Estimated by a model fitted to DFT

According to ML-r2SCAN+rVV10, R-3c nickel carbide (01-12)/Pnma calcium orthogermanate (100) (remark: this method failed a lab check: work of separation) has a work of separation of 1.18 J/m^2.
At the ML-r2SCAN+rVV10 level, Pnnm CrB4(100) on F-43m GaP(110) (remark: this method failed a lab check: work of separation) shows a work of separation of 2.9 J/m^2.